SrZn3H4C2O10 (P21/m), at 300 K / ML-r²SCAN / percentage contribution of four-phonon processes to the scattering of heat-carrying phonons: 25
Tb2Ni2In (Cmmm, No. 65) / ML-r²SCAN / interband imaginary permittivity ε″ at 3 eV: 12
C8H14BaBr2N6O2 (P-1, No. 2) / ML-r2SCAN+rVV10 / density: 2.3 g/cm^3
Ti3V5O16 (Imm2, No. 44) / ML-r2SCAN+U and HSE06 / max. longitudinal piezo coefficient d: 7 pC/N
Hf2CoAl3 (P-1, No. 2) / ML-r²SCAN / −ε1/ε2 at 633 nm: 0.0
Sr3Ti6P6S10O20 (P1, No. 1), temperature: 300 K / ML-r2SCAN+U / thermal-conductivity-weighted median phonon lifetime: 4 ps
CsK4Zr2RuO10 (C2, No. 5) / ML-r²SCAN / DOS effective mass m*_DOS (holes): 13 m₀
film of cubic TiTc(111) on cubic Cu(111), fit 2 / ML-r2SCAN+rVV10 / ΔΦ (TiTc relative to Cu): -0.7 eV
La7CuBi2N2 (I4/mmm, No. 139) / ML-r2SCAN+rVV10 / DOS at the Fermi level: 0.68 per eV per atom
C22H27CoO6Ti (P1, No. 1) / ML-r2SCAN+rVV10 / cohesion energy: 4.8 eV/atom
RbBeAu3(CN)6 (P312, No. 149) / ML-r²SCAN / me* (∥ ab): 0.4 m₀
Cr2Ru5P (Pbam) / ML-r²SCAN / wavelength of the reflectance dip: 541 nm